In place of calculations or measurements, all entries below give a machine-learned model's estimate of what the named method would yield. Some random noise has been added.

When the Ti2Pd/Si (110) heterointerface hosting Sn substituting for Si (remark: an idealized interface) is treated with ML-estimated DFT (r2SCAN), the segregation energy per atom (most stable interface position minus a position inside the semiconductor) is about -0.7 eV.
For the Zn-on-Si substitution at the ScSi (CrB type)/SiGe (110) interface (remark: an idealized interface), ML-estimated DFT (r2SCAN) gives the segregation energy per dopant atom as -0.69 eV.
ML-estimated r2SCAN+rVV10 predicts the work of adhesion (energy per area to part the interface into relaxed surfaces, leaving the impurity where the energy is lower) for Pb (111) on V-ended V2AlC (0001) (211 MAX structure) with 8.6 atoms/nm² of F trapped beneath the film (remark: this method has passed no lab check, and failed one on pairs that react) to be about 0.9 J/m2.
Within the ML-estimated DFT (r2SCAN) approximation, the relaxed work of adhesion for Ga (010) on Sr-ended SrVO3 (001) (cubic perovskite structure) with 1/2 ML of B trapped beneath the film (remark: not checked against measurements) takes the value 1.2 J/m2.
The ML-estimated hybrid DFT (HSE06) binding energy of the complex for neutral pair from neutral constituents (positive if bound) for a pair made of vanadium at an interstitial site and Na at an interstitial site in zinc-blende ZnS is 0.9 eV.
Using ML-estimated hybrid DFT (HSE06), we find that the binding energy of the complex (positive = bound) for neutral pair from neutral constituents for an interstitial Cr atom paired with an interstitial Cr atom in rock-salt magnesium monoxide is 5.10 eV.
As for In (101) on TiSi-ended Ti5Si3 (10-11) (Mn5Si3 structure) with 2.5 atoms of Zr per square nanometre between them (remark: this method has passed no lab check, and failed one on pairs that react), the impurity-modified work of separation with ML-estimated r2SCAN+rVV10 comes out at about 2.3 J/m2.
ML-estimated r2SCAN+rVV10 relaxed separation energy per unit area for the Pd (111)/Hf-ended SrHfO3 (101) (orthorhombic perovskite structure) interface with 10.5 Cl atoms per square nanometre (remark: this method failed a lab check: a work of adhesion's change between two substrates): 0.95 J/m2.
At the ML-estimated hybrid DFT (HSE06) level, the association energy (> 0 is attractive) for neutral pair from neutral constituents for a Mo interstitial defect adjacent to a substitutional Ba impurity in diamond cubic Si is 2.4 eV.
When a defect pair of a Co dopant on a Ge site and a Ni dopant on a Si site (CoGe–NiSi) in zinc-blende Si₀.₅Ge₀.₅ (F4̄3m, #216, an ordered alloy) is treated with ML-estimated hybrid DFT (HSE06), the binding energy (positive if they attract) (between neutral defects) is about 0.52 eV.
Here the minimum segregation energy (interface minus semiconductor interior, at the most favourable site) for La0.6Al0.4O1.5 on Ge (100) with Sn occupying one Ge site at the interface (remark: an idealized interface; a learned potential made the glass) is given by ML-estimated DFT (r2SCAN) as -0.2 eV.
When Zr at an interstitial site next to Sc on the Al site in corundum (alumina) is treated with ML-estimated hybrid DFT (HSE06), the binding energy E$_b$ for neutral defects (energy cost of separating the pair) is about 1.1 eV.
The binding energy (positive if they attract) (between neutral defects) for the O-Li pair (O_i–Li_Zn) in zinc-blende ZnS, according to ML-estimated hybrid DFT (HSE06), is 1.34 eV.
Density functional theory with ML-estimated DFT (r2SCAN) puts the interfacial dopant segregation energy for one Pt atom in an interstitial position at an interface site in the Ta5Si3 (relaxed from COD 1528331)/Si (111) stack (remark: an idealized interface) at -2.3 eV.
For Cu (111) deposited over F impurities at 5.1e14 cm⁻² on Sr-ended SrMoO3 (001) (cubic perovskite structure) (remark: not checked against measurements), we find the ML-estimated DFT (r2SCAN) work of separation (relaxed separated slabs minus the joined interface, per unit area, with the impurity on its preferred side) to be about 0.29 J/m2.
